These calculated values have been blurred a little, so none is exact.

System: nitrogen at the sulfur position adjacent to a sulfur vacancy in 2H-tungsten(IV) sulfide; functional: approximate HSE06 hybrid DFT; binding energy (positive if they attract) (between neutral defects): about 1.2 eV.
Applied to sulfur at the carbon position adjacent to titanium at the silicon position in 4H-carborundum, approximate HSE06 hybrid DFT gives the binding energy (positive if they attract) (between neutral defects) as about 1.89 eV.
Checked the approximate HSE06 hybrid DFT segregation energy (from the interior of Si0.75Ge0.25) for interfacial H_i in Si0.75Ge0.25/Si(110) (1.19×10¹⁴ per cm²) (remark: the alloy is an ordered stand-in) and got -0.02 eV.
For a system consisting of Al0.625Ga0.375As0.0625Sb0.9375/InAs on InAs(001), the approximate HSE06+SOC electron barrier from the first layer into the second is about -1.61 eV.
The conduction offset (film less substrate) that approximate r²SCAN+rVV10 with HSE06 band edges assigns to the WS2(0001)/SrMg2Sb2(0001) interface is about -0.94 eV.
Question: For Ge on Zr's site next to Hf on Zr's site in monoclinic ZrO2 (P21/c), what is the metastable transition level below conduction band (-1/-2) in approximate HSE06 hybrid DFT? Answer: about 1.7 eV.
When fluorine at the carbon position adjacent to scandium at the silicon position in 4H-carborundum (P63mc, #186) is treated with approximate HSE06 hybrid DFT, the binding energy (positive if they attract) (between neutral defects) is 4.84 eV.
What does approximate PBE0 give for the binding energy (positive if they attract) (Ca_Al(-1) + v_O(+1) → Ca_Al–v_O(0)) of calcium at the aluminum position adjacent to an oxygen vacancy in α-aluminum(III) oxide? about 1.35 eV.
For the arsenic–vacancy pair moving on the nitrogen sublattice in cubic zirconium(III) nitride (Fm-3m, #225, rock-salt), we find the approximate r2SCAN meta-GGA migration barrier (in all three dimensions) to be 4.20 eV.
Property: upper bound on the migration barrier (within the (0 1 0) plane); system: Cu migration by the interstitial mechanism in HfZrO4 (Pc, ordered ferroelectric, charge +2, unpaired electrons: 1); approximate r2SCAN meta-GGA value: 2.13 eV.
For the fluorine–vacancy pair moving on the nitrogen sublattice in cubic titanium(III) nitride (Fm-3m, #225, rock-salt), we find the approximate r2SCAN meta-GGA migration barrier (in all three dimensions) to be 2.5 eV.
For the Cu3NbSe4(110)/InGaSb2(100) [zincblende (110)] interface, the conduction offset (film less substrate) at the approximate r²SCAN+rVV10 with HSE06 band edges level of theory is about 0.88 eV.
According to approximate r2SCAN meta-GGA, the migration barrier (in all three dimensions) for Zr_i diffusion in cubic aluminium arsenide (F-43m, #216, zinc-blende, +1 charge state, unpaired electrons: 3) (remark: If the spin changes on the way, to 1 unpaired electrons, the barrier in r2SCAN could be as low as 1.82 eV) equals about 2.53 eV.
For reference, the approximate HSE06 hybrid DFT segregation energy (from the interior of AlN) for the hydrogen interstitial at the interface between AlN and the GaN(0001) substrate (2.85×10¹⁴ per cm²) is about 0.06 eV.
With approximate PBE0, the binding energy (positive if they attract) (Al_Si(-1) + La_Hf(-1) → Al_Si–La_Hf(-2)) for aluminum at the silicon position adjacent to lanthanum at the hafnium position in tetragonal hafnium(IV) silicate (I41/amd, #141) (remark: Al_Si–La_Hf can rearrange into a lower defect) is about -0.49 eV.
The table lists the approximate HSE06 hybrid DFT binding energy (positive if they attract) (Cd_In(-1) + Si_In(+1) → Cd_In–Si_In(0)) for cadmium at the indium position adjacent to silicon at the indium position in zincblende indium monophosphide (F-43m, #216) as 0.4 eV.
With approximate HSE06 hybrid DFT, the binding energy (positive if they attract) (between neutral defects) for zirconium at the aluminum position adjacent to zirconium at the aluminum position in wurtzite aluminium nitride (P63mc, #186) is about 1.5 eV.
The value we adopt for the approximate PBE0 binding energy (positive if they attract) (v_Hf(-4) + H_i(-1) → v_Hf–H_i(-5)) of a vacancy of Hf next to interstitial H in monoclinic HfO2 (P21/c) (remark: the host may rearrange around v_Hf–H_i(-5); v_Hf–H_i(-5) may not be converged; v_Hf(-4) may not be converged) is -0.20 eV.
